Predictions of a model fitted to DFT for known or invented materials (not calculations).

When ScGd7O12 (C2/c) is calculated with ML-r²SCAN, the average electron effective mass is 0.70 m_e. When Tl2Cs3F9 (R-3c) is calculated with ML-r2SCAN+rVV10, the average electron effective mass is 0.78 m_e. We ran ML-r²SCAN on La5Ge3N9 (Aea2) and found that its average electron effective mass is 1.61 m_e. When Cd3Cu2Br8 (C2/m) is calculated with ML-r2SCAN+rVV10, the average electron effective mass is 0.29 m_e. When Ti5Sr4BaO15 (P4/mmm) is calculated with ML-HSE06, the average electron effective mass is 0.65 m_e. When ThP2O7 (P-1) is calculated with ML-r²SCAN, the average electron effective mass is 10.5 m_e. We ran ML-r2SCAN+U on CoCa2O3 (P-3m1) and found that its average electron effective mass is 8.1 m_e. When OsMnCl2F4 (P4/mmm) is calculated with ML-r2SCAN+U, the average electron effective mass is 16.5 m_e. We ran ML-r2SCAN+rVV10 on Ag3Ga4Al2As2PO18 (R-3c) and found that its average electron effective mass is 0.42 m_e. When C5H7N3Sr3 (P2_1/c) is calculated with ML-r2SCAN+rVV10, the average electron effective mass is 1.87 m_e. We ran ML-r2SCAN+rVV10 on ZrRh2Rb2S6 (C2/m) and found that its average electron effective mass is 1.03 m_e. We ran ML-r²SCAN on AlLi2H5 (Cmcm) and found that its average electron effective mass is 0.53 m_e.